Estimates for ideal, clean interfaces

{"formula": "K (110)/B-terminated aluminium diboride-type MgB₂ (10−14) interface", "xc": "ML-estimated r²SCAN+rVV10", "remark": "this method has passed no lab check, and failed one on pairs that react", "interface separation energy [J m⁻²]": 1}
{"formula": "PaAs₂ (001) (P4/nmm)/NiAl (110) (Pm-3m)", "xc": "ML-estimated r²SCAN+rVV10", "work of separation per unit area [J m⁻²]": 1.8}
{"formula": "Pt3Sn(111) on SiO2(100) (rutile structure)", "xc": "ML-estimated r²SCAN+rVV10", "remark": "this method failed a lab check: a work of adhesion's change between two substrates", "interface separation energy [J m⁻²]": 0.4}
{"formula": "Hf (0001)/molybdenum disilicide-type MoSi₂ (101) interface", "xc": "ML-estimated r²SCAN+rVV10", "remark": "this method has passed no lab check, and failed one on pairs that react", "interface separation energy [J m⁻²]": 4.2}
{"formula": "P63/mmc Pt2Si3(10-10) on Pm-3m ZrIr3(100)", "xc": "ML-estimated r²SCAN+rVV10", "work of separation per unit area [J m⁻²]": 4.7}
{"formula": "MoO₂ (10-1) (P2₁/c)/PtF₄ (010) (Fdd2)", "xc": "ML-estimated r²SCAN+rVV10", "remark": "this method failed a lab check: work of separation", "work of separation per unit area [J m⁻²]": 1.1}
{"formula": "Ta (110) (Im-3m)/IrO₂ (100) (P4₂/mnm)", "xc": "ML-estimated r²SCAN+rVV10", "work of separation per unit area [J m⁻²]": 5.6}
{"formula": "Fm-3m Co2FeAl(111) on P4/mmm FePt(001)", "xc": "ML-estimated r²SCAN+rVV10", "work of separation per unit area [J m⁻²]": 5}
{"formula": "MgIn₂S₄ (100) (Fd-3m)/CuBr (100) (F-43m)", "xc": "ML-estimated r²SCAN+rVV10", "work of separation per unit area [J m⁻²]": 1.2}
{"formula": "LaRh₂ (110) (Fd-3m)/V (100) (Im-3m)", "xc": "ML-estimated r²SCAN+rVV10", "work of separation per unit area [J m⁻²]": 4.5}
{"formula": "TiSi₂ (001) (Fddd)/Y₅Ge₃ (0001) (P6₃/mcm)", "xc": "ML-estimated r²SCAN+rVV10", "work of separation per unit area [J m⁻²]": 2.7}
{"formula": "RbErO₂ (0001) (R-3m)/MgSiAs₂ (001) (I-42d)", "xc": "ML-estimated r²SCAN+rVV10", "work of separation per unit area [J m⁻²]": 0.3}
{"formula": "Ca (111) (Fm-3m)/TiSi₂ (021) (Cmcm)", "xc": "ML-estimated r²SCAN+rVV10", "work of separation per unit area [J m⁻²]": 2.3}
{"formula": "Al₃Sc (111)/delafossite-type PdCoO₂ (01−12) interface", "xc": "ML-estimated r²SCAN+rVV10", "remark": "this method has passed no lab check, and failed one on pairs that react", "interface separation energy [J m⁻²]": 3}
{"formula": "Ce (111)/wolframite-type InTaO₄ (−111) interface", "xc": "ML-estimated r²SCAN+rVV10", "remark": "this method failed a lab check: a work of adhesion's change between two substrates", "interface separation energy [J m⁻²]": 2.7}
{"formula": "Li (110)/andalusite-type Al₂SiO₅ (101) interface", "xc": "ML-estimated r²SCAN+rVV10", "remark": "this method failed a lab check: a work of adhesion's change between two substrates", "interface separation energy [J m⁻²]": 1.6}
{"formula": "Pnma Ni3B(010) on I4/mcm Mo5Si3(110)", "xc": "ML-estimated r²SCAN+rVV10", "work of separation per unit area [J m⁻²]": 5.2}
{"formula": "NiAl (111) (Pm-3m)/IrGe (011) (Pnma)", "xc": "ML-estimated r²SCAN+rVV10", "work of separation per unit area [J m⁻²]": 3.2}
{"formula": "CaBr₂ (010) (Pnnm)/PbTiO₃ (210) (P4mm)", "xc": "ML-estimated r²SCAN+rVV10", "work of separation per unit area [J m⁻²]": 0.8}
{"formula": "NbPd₃ (112) (I4/mmm)/Tl (10-11) (P6₃/mmc)", "xc": "ML-estimated r²SCAN+rVV10", "work of separation per unit area [J m⁻²]": 2}
{"formula": "HfIr₃ (110) (Pm-3m)/MoO₂ (10-1) (P2₁/c)", "xc": "ML-estimated r²SCAN+rVV10", "work of separation per unit area [J m⁻²]": 2.8}
{"formula": "Ta₂Si (101) (I4/mcm)/TmAu (110) (Pm-3m)", "xc": "ML-estimated r²SCAN+rVV10", "work of separation per unit area [J m⁻²]": 3}
{"formula": "Pm-3m SrHg(111) on R-3m B13C2(0001)", "xc": "ML-estimated r²SCAN+rVV10", "work of separation per unit area [J m⁻²]": 2.6}
{"formula": "Fm-3m InTe(100) on P6/mmm MgB2(10-11)", "xc": "ML-estimated r²SCAN+rVV10", "work of separation per unit area [J m⁻²]": 1.3}